Estimates, from a fitted model

Columns: ML-estimated bulk modulus [GPa]; ML-estimated Debye characteristic temperature [K]; ML-estimated Hill shear modulus [GPa]
Ta0.979Nb0.02W0.001C0.932 [No. 225] = 345, 593, 220
AsN5O10 = 12.3, 225, 8
Ag7Ir3 = 157, 259, 53
K6AlSb3 = 18.1, 171, 7.8
NiS3 [No. 225] = 59, 371, 39
RbBa6Te3F7 = 41.6, 221, 22
LiSb12Ni4 [No. 204] = 82, 257, 41
AsPt5O = 215, 203, 46
ScC4HS10 = 11.5, 211, 6.6
Sr2TaNO3 = 138, 429, 80
Fe3Au4 [I4/mmm] = 144, 222, 44
Be3Ag4Te2S3 = 64, 227, 23
CeSn3Pd = 75, 201, 29
Ge0.2Si0.8O2 = 45.6, 522, 40
Cr3Co3N = 247, 521, 110
BaBiBrO2 = 40.0, 187, 19
Cu3I0.98N0.04O0.01 [No. 221] = 57, 198, 20
Mo5AsGa2 = 209, 403, 100
FLaO3Pt = 136, 328, 47
Nb2S5 = 46.4, 293, 29
K6BaMoO7 = 39.6, 278, 18
MnRuGe = 142, 372, 71
Ta0.25Ru0.75As = 176, 348, 80
BaPbO2 = 54, 205, 24
Mn2Co2Ge2C = 144, 380, 64
CsAlSiS4 = 18.7, 219, 11
sodium trifluorostannate (NaSnF3) = 21.0, 227, 12
Cu2SiO4 [No. 62] = 100, 482, 52
VNiSb = 119, 316, 53
Zn0.8Be0.2Te = 54, 239, 26
SrSb2O4 = 30.8, 241, 18
Eu2MgSb2 = 40.4, 210, 27